Estimated by a model fitted to DFT

wurtzite ZnO, C on Zn's site next to a vacancy of O; surrogate HSE06; neutral complex dissociation energy 0.91 eV
α-Al2O3, O occupying one Al site next to a vacancy on the Al sublattice; estimated HSE06; defect-pair binding energy for O_Al(-4) + v_Al(-3) → O_Al–v_Al(-7) -2.06 eV
ZnSe, Y_i in the +3 charge state, zinc-blende; ML-predicted r2SCAN; long-range migration barrier 1.39 eV
wurtzite GaN [P63mc], La_Ga-V_Ga pair; ML-HSE06 (remark: shallow levels aren't counted); transition level above valence band (+1/0) 0.93 eV
crystalline InGaZnO4, with Ga and Zn ordered in rows, one Na atom in place of a host In atom paired with Sc substituting for In at nearest-neighbour distance; ML-estimated HSE06; binding energy (positive if they attract) (Fermi level at the conduction band's bottom) 0.07 eV
bixbyite In2O3, Cl on O's site next to Te on O's site; ML-HSE06 (remark: shallow levels aren't counted); (+3/+1) level measured from the valence band maximum 1.08 eV
zinc-blende GaAs [F-43m], Ge in place of one Ga atom beside Cu replacing a Ga atom; ML-estimated HSE06; complex binding energy with E_F at the valence band's top 0.17 eV
2H-MoS2, first-neighbour pair formed by the Ge-on-Mo substitution and a single Y atom replacing Mo; ML-estimated HSE06 (remark: shallow levels aren't counted); location of ε(-2/-3) above the valence band edge 1.06 eV
zircon, ZrSiO4, tungsten substituting for zirconium beside substitutional silver on the zirconium sublattice; estimated HSE06 (remark: shallow levels aren't counted); -3/-4 thermodynamic level (from VBM) 6.38 eV
hafnon, HfSiO4, substitutional Lu on the Si site in the first coordination shell of Sc substituting for Si; ML-predicted HSE06; binding energy (positive if they attract) (Lu_Si(+1) + Sc_Si(+1) → Lu_Si–Sc_Si(+2)) 0.45 eV
hexagonal La2O3 [P-3m1], vacant O site paired with an extra, interstitial Fe atom; ML-HSE06 (remark: shallow levels aren't counted); transition level above valence band (+2/+1) 3.91 eV
zinc-blende CdTe [F-43m], Ti at a Cd site beside a Na_Cd substitution; ML-predicted HSE06 (remark: shallow levels aren't counted); transition level above valence band (+1/0) 1.11 eV
cubic Sc2O3 [Ia-3], Sr on Sc's site next to W on Sc's site; surrogate HSE06 (remark: shallow levels aren't counted); E_C − ε(+1/0) 2.36 eV
SiC, S atom at an interstitial site with charge +1, 3C; estimated r2SCAN; rate-limiting migration barrier 1.86 eV
rhombohedral LaAlO3 [R-3c], nearest-neighbour configuration of B on the Al sublattice and the P_O substitutional defect; ML-estimated HSE06 (remark: shallow levels aren't counted); thermodynamic +5/+3 level above the valence band 1.61 eV
h-boron nitride, complex formed by an interstitial vanadium atom and an interstitial Co atom; ML-predicted HSE (remark: shallow levels aren't counted); (-/0) level relative to the valence band maximum 5.41 eV